Output of a DFT surrogate for materials that may not exist (not first-principles results):

Mg5SSe13Sn9 (Pm, monoclinic) by ML-r²SCAN → shear modulus 19.3 GPa
PdSiSn2Sr (I4mm, tetragonal) by ML-r²SCAN → bulk modulus B 72 GPa
In2O5Sr2 (P4/mmm, tetragonal) by ML-r²SCAN → me* 0.29 mₑ
Al3La3O12Y2 (Ia-3d, cubic), neutral vacancy on the O sublattice, O-rich conditions by ML-r²SCAN → defect formation enthalpy ΔHf 6.77 eV
HgI4Mg7Ni4 (Pnma, orthorhombic), (001) slab by ML-r²SCAN → surface energy per unit area 0.04 J/m2
Cs8Ga7H4MnO20 (P1, triclinic), (010) slab, from the bulk band edges by ML-r²SCAN → ionisation energy 4.13 eV
monolayer BiOBr on Pb(111) by ML-r2SCAN+rVV10 → ideal work of separation (unrelaxed) 0.31 J/m2
Bi4Br6F11H3O17 (Fddd, orthorhombic) by ML-r2SCAN+rVV10 → formation enthalpy -1.06 eV atom⁻¹
As2Au2BaSr (Pnnm, orthorhombic), (101) slab by ML-r²SCAN → surface energy per unit area 0.68 J/m2
Al in the Mo matrix (T = 550 K) by ML-r²SCAN → ΔG_seg at grain boundaries -0.24 eV
AgBiGe2O6 (C2/c, monoclinic) by ML-HSE → predicted energy band gap 3.76 eV
CuF4LaMg2 (R-3m, rhombohedral) by ML-r²SCAN → formation enthalpy -2.94 eV atom⁻¹
Cd(0001) on ZrO2(110) (polar orthorhombic hafnia structure) by ML-r2SCAN+rVV10 (remark: this method failed a lab check) → interfacial cleavage energy 0.80 J/m2
BaGe2Rh3 (P6/mmm, hexagonal) by ML-r²SCAN → bulk modulus B 138 GPa
RbGd3SiSbO9 (Cc) by ML-r²SCAN → mh* 15.2 mₑ
CrO2F2 bilayer by ML-r2SCAN+rVV10 (remark: this method failed a lab check) → reversible work of separation per unit interface area 0.248 J/m2